| compound | space group | method | result |
|---|---|---|---|
| KCuO2 | Cmcm | ML-DFT-HSE06 | ε$_∞$ 3.28 |
| IrCa$_2$SrO$_6$ | P2$_1$/c | ML-DFT-r2SCAN | electronic dielectric permittivity ε$_{el}$ (r2SCAN meta-GGA) 5.48 |
| C$_{17}$H$_{10}$F$_5$FeNO | P2$_1$ | ML-r²SCAN and HSE06 | ε$_∞$ 2.78 |
| Rb$_3$OI | P6$_3$/mmc | ML-r²SCAN and r²SCAN+rVV10 | ε$_∞$ 2.99 |
| CdCa$_2$TeO$_6$ | P2$_1$/c | ML-DFT-HSE06 | ε$_∞$ 3.62 |
| YNdB$_2$N$_4$ | P1 | ML-DFT-HSE06 | ε$_∞$ 5.49 |
| PdCoBaF$_9$ | P$\bar{3}$ | ML-DFT-r2SCAN | ε$_∞$ 3.11 |
| Sb$_2$S$_2$Se | Pcca | ML-DFT-HSE06 | ε$_∞$ 12.0 |
| Y$_2$Mg$_9$O$_{12}$ | C2/m | ML-DFT-HSE06 | ε$_∞$ 3.16 |
| GaScAg$_2$Se$_4$ | I$\bar{4}$ | ML-r²SCAN and r²SCAN+rVV10 | ε$_∞$ 6.80 |
| CaI$_2$·6H$_2$O | P321 | ML-DFT-HSE06 | ε$_∞$ 2.72 |
| In$_2$MgSrO$_5$ | C2/m | ML-DFT-r2SCAN | ε$_∞$ 3.92 |
| CrThTe3 | Pnma | ML-r²SCAN and HSE06 | ε$_∞$ 11.8 |
| Bi$_2$Sn$_5$Ga$_5$B$_3$O$_{20}$ | P1 | ML-DFT-HSE06 | ε$_∞$ 4.35 |
| Ca3FeN3 | Cmcm | ML-DFT-HSE06 | ε$_∞$ 6.20 |
| LiHfAl$_2$Si$_2$BiO$_{11}$ | P$\bar{1}$ | ML-DFT-r2SCAN | ε$_∞$ 3.49 |
| Sc$_2$CaTe$_4$ | P2/m | ML-r²SCAN and r²SCAN+rVV10 | ε$_∞$ 8.8 |
| ZnMgCaF$_6$ | P$\bar{3}$m1 | ML-DFT-HSE06 | ε$_∞$ 2.00 |
| VCu$_{23}$O$_{24}$ | P$\bar{1}$ | ML-r²SCAN+U and HSE06 | ε$_∞$ 5.58 |
| AgCo$_2$TlP$_2$O$_8$ | C2/c | ML-HSE06, on the structure from r²SCAN+U | ε$_∞$ 3.31 |
| Ta$_2$Mg$_4$O$_9$ | C2/c | ML-DFT-HSE06 | ε$_∞$ 3.40 |
| Ca3LaBMo2O10 | R-3c | ML-r²SCAN0 | ε$_∞$ 4.43 |
| MoIn$_2$MgO$_6$ | P1 | ML-DFT-HSE06 | ε$_∞$ 4.60 |
| CdInAsS | Pmn21 | ML-DFT-HSE06 | ε$_∞$ 7.73 |
| YGa2BiTe3S3 | C2/c | ML-DFT-HSE06 | ε$_∞$ 8.1 |
| CrS$_2$O$_9$ | P2/c | ML-DFT-HSE06 | ε$_∞$ 3.48 |
| Ga$_{31}$SbO$_{48}$ | P1 | ML-DFT-HSE06 | ε$_∞$ 3.90 |
| K$_6$OI$_4$ | R$\bar{3}$c | ML-DFT-r2SCAN | ε$_∞$ 2.83 |
| Mg3In2O6 | P1 | ML-DFT-r2SCAN | electronic dielectric permittivity ε$_{el}$ (r2SCAN meta-GGA) 3.63 |
| Li$_3$AtBr$_2$ | Cc | ML-DFT-r2SCAN | electronic dielectric permittivity ε$_{el}$ (r2SCAN meta-GGA) 2.95 |
| ScNS | P$\bar{1}$ | ML-DFT-r2SCAN | ε$_∞$ 8.5 |
| TaTi$_4$Bi$_7$O$_{21}$ | C2 | ML-DFT-HSE06 | ε$_∞$ 5.63 |